Estimated by a model fitted to DFT

Calculations on Ag$_3$Sn(021) [Pmmn] deposited on Hf(10-11) [P6$_3$/mmc] with ML-estimated r²SCAN+rVV10 yield a work of separation of 2.96 J/m². Calculations on P-6m2 MoC(10-10) on F-43m GaAs(110) with ML-estimated r²SCAN+rVV10 (remark: this method failed a lab check: work of separation) yield a work of separation of 1.73 J/m². With ML-estimated r²SCAN+rVV10, we obtain for Zr$_3$Te(100) [I-4] deposited on Nb$_2$GaC(0001) [P6$_3$/mmc] a work of separation of 3.33 J/m². With ML-estimated r²SCAN+rVV10, we obtain for YIr$_2$(110) [Fd-3m] deposited on TaB$_2$(10-12) [P6/mmm] a work of separation of 4.27 J/m². Calculations on R-3m PdCoO2(0001) on P63mc CdBr2(0001) [4H polytype] with ML-estimated r²SCAN+rVV10 (remark: this method failed a lab check: work of separation) yield a work of separation of 1.17 J/m². With ML-estimated r²SCAN+rVV10, we obtain for the interface between Ce(001) and Co2Si-type Ni$_2$Si(100) (remark: this method has passed no lab check, and failed one on pairs that react) a work of separation of 3.44 J/m². Calculations on ZnAl$_2$Te$_4$(100) [I-4] deposited on CuCrO$_2$(1-102) [R-3m] with ML-estimated r²SCAN+rVV10 yield a work of separation of 0.53 J/m². Calculations on Ca(100) [Fm-3m] deposited on InN(10-10) [P6$_3$mc] with ML-estimated r²SCAN+rVV10 (remark: this method failed a lab check: work of separation) yield a work of separation of 2.09 J/m². Calculations on Sr$_2$Nb$_2$O$_7$(010) [Cmc2$_1$] deposited on Sb$_2$Se$_3$(101) [Pnma] with ML-estimated r²SCAN+rVV10 yield a work of separation of 0.25 J/m². With ML-estimated r²SCAN+rVV10, we obtain for Zr$_2$InN(0001) [P6$_3$/mmc] deposited on HfN(100) [Fm-3m] a work of separation of 2.35 J/m². Calculations on Fm-3m CeO2(111) on P-3m1 AgScSe2(10-10) with ML-estimated r²SCAN+rVV10 yield a work of separation of 1.19 J/m². Calculations on TiGa$_3$(001) [I4/mmm] deposited on CoB(210) [Pnma] with ML-estimated r²SCAN+rVV10 yield a work of separation of 3.43 J/m². Calculations on AlB$_2$(10-12) [P6/mmm] deposited on Pm(0001) [P6$_3$/mmc] with ML-estimated r²SCAN+rVV10 yield a work of separation of 3.21 J/m². Calculations on R-3m BaTiF6(11-20) on Fm-3m SrS(100) with ML-estimated r²SCAN+rVV10 yield a work of separation of 0.4 J/m². With ML-estimated r²SCAN+rVV10, we obtain for Ti$_3$B$_4$(001) [Immm] deposited on PtF$_4$(100) [Fdd2] (remark: this method failed a lab check: work of separation) a work of separation of 4.65 J/m². With ML-estimated r²SCAN+rVV10, we obtain for NbB(010) [Cmcm] deposited on ErMg(111) [Pm-3m] a work of separation of 3.31 J/m².